Estimates from a network trained on simulations for materials that may not exist

ML-DFT-r2SCAN predicts that largely disordered Ta3Ca/a-HfSiO4, interfacial oxygen 7 nm⁻² (remark: a learned potential made the glass; this method failed a lab check) has an EWF of 3.67 eV.
ML-r2SCAN with HSE06 band edges gives S on As's site in BeAs2 [C2/c] (remark: further charges may be stable) a trap level Et − Ev (0/1-) of 0.82 eV.